Na<sub>2</sub>SrSe<sub>2</sub> in P-3m1 was studied in ML-r2SCAN, where its effective mass (holes) equals 1.33 m0.
Zr<sub>2</sub>SiN<sub>4</sub> in P6<sub>3</sub>/mmc (at 300 K) was studied in ML-r2SCAN, where its monoisotopic lattice thermal conductivity equals 16.3 W/(m K).